The numbers that follow are not calculations or measurements: all are machine-learned estimates of what the specified method would give. Some random noise has been added.

The estimated HSE06 hybrid DFT data give the binding energy (neutral defects, positive = bound) for a Sc–Te defect pair (Sc_i–Te_P) in zinc-blende GaP (F-43m) as 0.01 eV.
[estimated HSE06 hybrid DFT] The binding energy (positive if they attract) (between neutral defects) for a Co–Au defect pair (Coᵢ–Auᵢ) in tetragonal germanium dioxide is 1.7 eV.
The binding energy (positive if they attract) (between neutral defects) for Bi on N's site next to C on N's site in BN (F-43m), according to estimated HSE06 hybrid DFT, is 2.7 eV.
Estimated HSE06 hybrid DFT complex binding energy (sum of the two neutral formation energies minus that of the neutral pair) for an added O atom on top of the layer with Se occupying one S site as its nearest neighbour in 1L-WS₂: 0.5 eV.
For Sb on O's site next to interstitial Cr in rutile GeO2 (P42/mnm), the binding energy (positive if they attract) (between neutral defects) at the estimated HSE06 hybrid DFT level of theory is 0.93 eV.
The predicted pairing energy (neutral pair from neutral constituents, energy released on pairing) for the vacancy–Sc complex (v_O–Sc_Al) in alpha-Al2O3, using estimated HSE06 hybrid DFT, is about -0.08 eV.
The value we adopt for the estimated HSE06 hybrid DFT pair binding energy (neutral defects, > 0 is attractive) of the beryllium–aluminum complex (Be<sub>B</sub>–Al<sub>i</sub>) in cubic BAs (F-43m, no. 216) is 3.1 eV.
Checked the estimated HSE06 hybrid DFT binding energy E_b (neutral pair from neutral constituents, isolated defects minus complex) for Znᵢ–Br_O in antiferrodistortive strontium titanium trioxide and got 0.0 eV.
